According to ML-r²SCAN, Ti5VC5 (space group C2/m) has a speed of sound (transverse waves) of 5.75 km s⁻¹.